Calculated results with some random noise added

| compound | space group | case | functional | remark | result |
|---|---|---|---|---|---|
| HfZrO4 | Pc | F on O's site next to La on Hf's site, an ordered alloy | approximate HSE | - | transition level below conduction band (-1/-2) 0.07 eV |
| alpha-quartz SiO2 | P3221 | C on Si's site next to a vacancy of Si | approximate HSE | C_Si–v_Si(-3) may not be converged; C_Si–v_Si(-4) may not be converged; C_Si–v_Si can rearrange into a lower defect | transition level below conduction band (-3/-4) 2.45 eV |
| beta-Si<sub>3</sub>N<sub>4</sub> | P6<sub>3</sub>/m, hexagonal | O interstitial paired with the O interstitial | approximate HSE | O_i–O_i can rearrange into a lower defect | transition level below conduction band (-1/-2) 3.04 eV |
| monoclinic HfO<sub>2</sub> | - | Hf-site Zr paired with Hf-site Sc | approximate HSE | - | transition level below conduction band (+1/0) 5.53 eV |
| monoclinic ZrO<sub>2</sub> | - | Zr-site Ta paired with O-site N | approximate HSE | - | transition level below conduction band (+5/+3) 3.36 eV |
| α-Al<sub>2</sub>O<sub>3</sub> | R-3c, rhombohedral | O vacancy defect paired with O-site C | approximate HSE | the host may rearrange around C_O–v_O(-2); the host may rearrange around C_O–v_O(-3); a lower state of C_O–v_O(-3) may be missing | transition level below conduction band (-2/-3) -0.12 eV |
| zincite (ZnO) | - | H interstitial paired with O-site F | approximate HSE | F_O–H_i(+2) is lower with its parts further apart | transition level below conduction band (+2/0) 0.62 eV |
| ZB GaAs | - | Ga-site Zn paired with As-site O | approximate HSE | the host may rearrange around O_As–Zn_Ga(-2); at or just beyond a band edge in HSE06 | transition level below conduction band (0/-2) -0.06 eV |
| wurtzite GaN | P63mc | O on N's site next to Si on Ga's site | approximate HSE | - | transition level below conduction band (+2/0) 0.17 eV |
| 4H-SiC | P63mc | As on Si's site next to N on C's site | approximate HSE | - | transition level below conduction band (+1/0) 0.98 eV |
| diamond (C) | - | substitutional Mg dopant paired with a substitutional As dopant | approximate HSE | - | transition level below conduction band (+1/0) 2.75 eV |
| cubic AlAs | - | As vacancy defect paired with Al-site Be | approximate HSE | - | transition level below conduction band (+2/0) 1.09 eV |
| monoclinic Ga<sub>2</sub>O<sub>3</sub> | - | Ga-site Zn paired with O-site N | approximate HSE | N_O–Zn_Ga(+1) is lower with its parts further apart; N_O–Zn_Ga(+1) has rearranged away from the named sites; the host may rearrange around N_O–Zn_Ga(+1) | transition level below conduction band (+1/0) 2.45 eV |
| zircon-type HfSiO<sub>4</sub> | - | Si vacancy defect paired with Hf-site Ti | approximate HSE | the host may rearrange around Ti_Hf–v_Si(+1); a lower state of Ti_Hf–v_Si(+1) may be missing; Ti_Hf–v_Si can rearrange into a lower defect | transition level below conduction band (+1/-1) 4.39 eV |
| wurtzite AlN | - | Al vacancy defect paired with Al-site Zr | approximate HSE | - | transition level below conduction band (-1/-2) 3.71 eV |